Rough figures, taken from calculations and perturbed at random

approximate HSE predicts that Al_Zr in monoclinic ZrO2 has a (0/-) CTL above the VBM of 0.55 eV. approximate HSE predicts that the In_Ga–Be_Ga center in GaN has a (0/-) CTL above the VBM of 0.24 eV. approximate HSE gives the Va_O–Va_O center in monoclinic Ga2O3 a (2+/0) CTL above the VBM of 2.99 eV. approximate HSE predicts that La on Hf's site next to Si on Hf's site in monoclinic HfO2 [P21/c] (remark: some electrons of La_Hf–Si_Hf(-3) may be the host's own) has a (-/3-) CTL above the VBM of 5.13 eV. approximate HSE gives the Zn_In–Cd_In center in InP (remark: Cd_In–Zn_In(-1) may not be converged) a (-/2-) CTL above the VBM of 0.23 eV. approximate HSE gives the O_N–Ca_Al center in AlN (remark: at or just beyond a band edge in HSE06) a (0/2-) CTL above the VBM of 5.66 eV. approximate HSE gives the H_i–Va_B center in BN [F-43m] a (0/-) CTL above the VBM of 2.22 eV. approximate HSE gives Hf on Al's site next to N on O's site in alpha-Al2O3 [R-3c] a (0/-) CTL above the VBM of 7.72 eV. approximate HSE gives the Ge_Si–Al_Si center in alpha-quartz SiO2 a (0/-) CTL above the VBM of 1.48 eV. approximate HSE predicts that Mg on Ti's site next to interstitial H in tetragonal SrTiO3 [I4/mcm] (remark: sensitive to the host's soft mode; the perfect host can distort, which the reference lacks; the host may rearrange around Mg_Ti–H_i(+1)) has a (+/-) CTL above the VBM of 1.04 eV. approximate HSE gives the H_i–N_O center in rutile GeO2 [P42/mnm] a (+/0) CTL above the VBM of 0.02 eV. approximate HSE gives B on Mg's site next to Ti on Mg's site in MgO [Fm-3m] (remark: B_Mg–Ti_Mg can rearrange into a lower defect) a (3+/2+) CTL above the VBM of 2.98 eV.